{"compound": "orthorhombic Cs3PdPb4", "space_group": "Pmmn", "method": "ML-r²SCAN", "plasma frequency [eV]": 1.85}
{"compound": "orthorhombic Pr2SrOs3Ru3B6 (001)", "space_group": "Cmme", "method": "ML-r²SCAN", "surface energy [J/m2]": 1.43}
{"compound": "amorphous Fe66Co16B12Zr6 alloy", "method": "ML-r²SCAN", "remark": "a learned potential made the glass", "mass density [g/cm^3]": 7.58}
{"compound": "orthorhombic Ca2PtSn6 (001)", "space_group": "Cmce", "method": "ML-r²SCAN", "vacuum work function [eV]": 4.00}
{"compound": "a-Mg0.75Si0.25O1.05N0.13", "method": "ML-r²SCAN", "remark": "a learned potential made the glass", "ΔEf [eV per atom]": -2.65}
{"compound": "tetragonal NiY17N18", "space_group": "P4/mmm", "system": "neutral N vacancy (VN), N-rich limit", "method": "ML-r²SCAN", "defect formation enthalpy ΔHf [eV]": 0.32}
{"compound": "amorphous Si87Sr7Mg6 oxide", "method": "ML-r2SCAN+rVV10", "remark": "a learned potential made the glass", "modulus of elasticity [GPa]": 67}
{"compound": "orthorhombic AlV2O2(BO3)", "space_group": "Pbam", "method": "ML-r2SCAN+U and HSE06", "electronic dielectric constant": 3.92}
{"compound": "LaWO4Cl", "space_group": "C2/m", "method": "ML-r²SCAN", "electron band mass [mₑ]": 1.68}
{"compound": "LaSc7Al24N32", "space_group": "Cmm2", "method": "ML-r²SCAN", "estimated Eg [eV]": 2.89}
{"compound": "amorphous SiO2/HfO2 gate stack with 75% B–25% Na oxide dipole layer", "method": "ML-r²SCAN", "remark": "a learned potential made the glass; this method failed a lab check; the HfO2 is largely crystalline", "Vth change [V]": -0.791}
{"compound": "tetragonal indium oxyiodide (100)", "space_group": "I41/a", "method": "ML-r²SCAN", "IP [eV]": 6.32}
{"compound": "hexagonal sulphur", "space_group": "P-6m2", "system": "S diffusion via vacancies, path: the easiest", "method": "ML-r2SCAN+rVV10 on a learned potential's paths", "Em [eV]": 0.67}
{"compound": "1L GeS supported on IrO2(110)", "method": "ML-r2SCAN+rVV10 with HSE06 band edges", "remark": "this method failed a lab check", "n-type barrier height [eV]": 1.40}
{"compound": "triclinic LiCa7(O2)8", "space_group": "P1", "method": "ML-r²SCAN", "remark": "without LO-TO splitting", "highest Γ-point phonon frequency [cm^-1]": 1166}
{"compound": "bcc chromium metal", "system": "isolated Al impurity", "method": "ML-r²SCAN", "impurity solution energy relative to its pure element [eV]": -0.40}
{"compound": "a-Te53As25Ge22", "method": "an ML model of a learned potential", "mass density [g/cm^3]": 5.16}
{"compound": "monoclinic gallium tantalate", "space_group": "P2/c", "system": "Ta interstitial (Ta_i)", "method": "ML-DD-RSH-CAM", "remark": "further charges may be stable", "trap level Et − Ev (+/0) [eV]": 5.15}
{"compound": "orthorhombic In5Te3 (021)", "space_group": "Cmcm", "method": "ML-r2SCAN+rVV10", "surface energy [J/m2]": 0.37}
{"compound": "Tl4YNpO6", "space_group": "P-1", "method": "ML-r2SCAN+U", "rigidity modulus [GPa]": 17.1}
{"compound": "a-Si0.03B0.12C0.56H0.29 (3.434 g/cc)", "method": "ML-r²SCAN", "remark": "a learned potential made the glass", "low-frequency dielectric constant": 9.2}
{"compound": "monoclinic LiFeW2O8", "space_group": "C2/c", "system": "T = 300 K", "method": "ML-r2SCAN+U", "lattice thermal conductivity κ_pure of isotopically pure material [W/(m K)]": 3.6}
{"compound": "hexagonal N2FeGa3", "space_group": "P63/mmc", "method": "ML-r²SCAN", "estimated Eg [eV]": 0.00}
{"compound": "monoclinic SnTi3O8", "space_group": "P2", "method": "ML-HSE", "static dielectric constant": 41.6}